About these data: all values are estimated by a machine-learned model of the named method and are neither calculated nor measured. Some random noise has been added.

In surrogate DFT (r2SCAN), the interfacial work of separation (both surfaces relaxed, impurity retained by the one that binds it more strongly) associated with Au(111) on Mo-terminated Mo2B(001) with 13.1 atoms of O per square nanometre where the two meet (remark: not checked against measurements) is 0.3 J/m^2.
Checked the surrogate r²SCAN+rVV10 relaxed work of separation (cost per unit area of detaching the film, with the impurity on the more favourable face) for Pt(111) on polar orthorhombic hafnia-type ZrO2(210) with Cl at a dose of 3.4e14 cm^-2 where the two meet (remark: this method failed a lab check: a work of adhesion's change between two substrates) and got 0.61 J/m^2.
System: the Sn(100)/C-terminated WC(0001) junction incorporating 5.7e14 atoms/cm² of P (remark: not checked against measurements); functional: surrogate DFT (r2SCAN); work of separation (relaxed, with the impurity staying on whichever surface gives the lower energy): 0.7 J/m^2.
System: an interface holding F impurities at 1.3e15 cm⁻² between Sn(100) and Mo5Si3(101) (remark: not checked against measurements); functional: surrogate DFT (r2SCAN); work of separation (relaxed separated slabs minus the joined interface, per unit area, with the impurity on its preferred side): about 0.1 J/m^2.
What does surrogate DFT (r2SCAN) give for the work of separation of Ti5Si3(10-10) covered first with 14.1 atoms/nm² of H and then with In(101) (remark: not checked against measurements)? 0.44 J/m^2.
The surrogate DFT (r2SCAN) number for the relaxed adhesion energy (work per area to split the interface, minimized over which surface keeps the impurity) of Sb(0001) on La2O3(0001) with an amount of S equivalent to 2.29 ML where the two meet (remark: not checked against measurements) is 0.1 J/m^2.
When Os(0001) in contact with YF3(001) across an interface containing C at a coverage of 0.57 ML (remark: not checked against measurements) is treated with surrogate DFT (r2SCAN), the separation energy per unit area (after relaxation, impurity kept on the side that minimizes the energy) is about 0.2 J/m^2.
[surrogate DFT (r2SCAN)] The relaxed separation work (lower of the values for leaving the impurity on the film or on the substrate) for the RuAl(110)/Re-terminated ReB2(0001) interface with 1.2e15 N atoms per square centimetre (remark: not checked against measurements) is about 2.8 J/m^2.
The short answer is that the surrogate r²SCAN+rVV10 relaxed film-substrate work of separation for the Rh(001)/polar orthorhombic hafnia-type HfO2(100) junction incorporating H at a coverage of 1/2 ML (remark: this method failed a lab check: a work of adhesion's change between two substrates) is 1.4 J/m^2.
What does surrogate DFT (r2SCAN) give for the interfacial work of separation (both surfaces relaxed, impurity retained by the one that binds it more strongly) of a film of V(110) on V-terminated V2AlC(0001) with 5.2 O atoms per square nanometre at the interface (remark: not checked against measurements)? 4.4 J/m^2.
If surrogate DFT (r2SCAN) is used for the CuPd(110)-on-MgF2(101) interface carrying 6.9 atoms of F per square nanometre (remark: not checked against measurements), the resulting work of separation after relaxation is 0.8 J/m^2.
